Estimates for ideal, clean interfaces

crystal & functional & work of separation (WoS) [J m-2] \\
\hline
cubic NiAl(110)/tetragonal Pt2Si(101) stack & estimated r²SCAN+rVV10 & 2.81 \\